{"compound": "BiCrCuO₆", "space_group": "P4₂nm", "method": "ML-r²SCAN+U", "remark": "without LO-TO splitting", "highest-frequency Γ mode without LO–TO splitting [cm⁻¹]": 692}
{"compound": "CsGd₂CuSeS₃", "space_group": "Cmcm", "method": "ML-r²SCAN+rVV10", "remark": "without LO-TO splitting", "highest-frequency Γ mode without LO–TO splitting [cm⁻¹]": 308}
{"compound": "NaNb2AsS10", "space_group": "Pc", "method": "ML-HSEsol", "remark": "without LO-TO splitting", "highest-frequency Γ mode without LO–TO splitting [cm⁻¹]": 548}
{"compound": "YRuO₄", "space_group": "P2/c", "method": "ML-r2SCAN", "remark": "without LO-TO splitting", "highest-frequency Γ mode without LO–TO splitting [cm⁻¹]": 756}
{"compound": "Li₂Ac₁₅Tc₆PdO₃₈", "space_group": "P1̄", "method": "ML-r2SCAN", "remark": "without LO-TO splitting", "highest-frequency Γ mode without LO–TO splitting [cm⁻¹]": 707}
{"compound": "SnB₂S₄", "space_group": "Cc", "method": "ML-r²SCANh", "remark": "without LO-TO splitting", "highest-frequency Γ mode without LO–TO splitting [cm⁻¹]": 842}
{"compound": "BaZnTi₂O₆", "space_group": "C2/c", "method": "ML-r2SCAN", "remark": "without LO-TO splitting", "highest-frequency Γ mode without LO–TO splitting [cm⁻¹]": 846}
{"compound": "ZnPtV2O8", "space_group": "Pnnm", "method": "ML-r²SCAN+U", "remark": "without LO-TO splitting", "highest-frequency Γ mode without LO–TO splitting [cm⁻¹]": 969}